Rough figures, taken from calculations and perturbed at random.

The approximate r2SCAN+rVV10 with HSE06 band edges value of the valence band step from LaOF to Sc4C3 for a film of Sc4C3(110) [I-43d] on LaOF(100) [P4/nmm] is 3.83 eV.
For the silicon-silicon pair (Si_Sc–Si_Sc) in C-type Sc2O3, we find the approximate r2SCAN metastable acceptor ionization energy (−/0) to be about 4.41 eV.
Based on approximate r2SCAN+rVV10 with HSE06 band edges, the conduction band step from In2Se3-oct to PdSe2 for the 2D heterostructure PdSe2/In2Se3-oct is estimated at 1.44 eV.
Q: What is the approximate r2SCAN+rVV10 with HSE06 band edges valence band step from YNiBi to MgSe2 for a film of MgSe2(100) [Pa-3] on YNiBi(100) [F-43m]? A: about -0.9 eV.
The conduction band step from BaTe to BaSnF6 that approximate r2SCAN+rVV10 with HSE06 band edges assigns to a film of BaSnF6(10-10) [R-3] on BaTe(100) [Fm-3m] is -0.35 eV.
In approximate r2SCAN, the energy at the top of the highest solute-atom jump associated with Va_Ti-mediated Ga_Ti diffusion in TiN (remark: The lowest form has the vacancy as far from the guest as the definition allows, so they may repel, and be kept together only by the definition) is about 1.9 eV.
Result for LaRh(010) [Cmcm]/ScPt3(100) [Pm-3m], approximate r2SCAN+rVV10 level, work per unit area to separate the interface into two free surfaces: about 2.86 J/m².
We report the approximate r2SCAN migration energy (Em) parallel to [0 0 1] for beryllium diffusing interstitially in orthorhombic Si2N2O (2+ charge state) as 1.7 eV.
At the approximate r2SCAN level, the lowest total energy found for defects 4.42 Å apart minus that of the nearest pair in the -2 charge state for N on O's site next to Sc on Hf's site in HfO2 (Pca21) is -0.4 eV.
Next is the lanthanum-vacancy pair (La_Zr–Va_O) in monoclinic ordered Hf0.5Zr0.5O2 (Pc, an ordered alloy), where approximate HSE06 puts the binding energy of the complex for La_Zr[−] + Va_O[2+] → (La_Zr-Va_O)[+] (isolated defects minus complex) at about 1.07 eV.
The E(2−/0) - E_VBM that approximate PBE0 assigns to the lanthanum-yttrium pair (La_Zr–Y_Hf) in monoclinic ordered Hf0.5Zr0.5O2 (Pc, an ordered alloy) is about 1.7 eV.
Going by approximate r2SCAN+rVV10, the work per unit area to separate the interface into two free surfaces for LaB6(111) [Pm-3m]/InSe(0001) [P-6m2] (remark: this method failed a lab check: work of separation) should be about 0.1 J/m².
